Surrogate-model predictions

Compound & Theory & Remark & Work of separation W$_{sep}$ [J/m²] \\
\hline
Ag(100) on CaWO$_{4}$(001) & ML-r²SCAN+rVV10 & this method failed a lab check: work of separation & 0.53 \\
P63/mmc MnBi(10-10) on Pm-3m NiAl(110) & ML-r²SCAN+rVV10 & - & 1.44 \\
ZrO$_{2}$(110) (polar orthorhombic hafnia structure) covered by Fe(110) & ML-r²SCAN+rVV10 & this method failed a lab check: a work of adhesion's change between two substrates & 2.13 \\
MoC(10-10) on YGe(010) & ML-r²SCAN+rVV10 & - & 2.98 \\